Machine-learning estimates, not calculations

m-hafnium oxide, defect pair of Sc on the Hf site and interstitial N; ML-predicted HSE06 (remark: shallow levels aren't counted); (0/-2) level relative to the valence band maximum 2.9 eV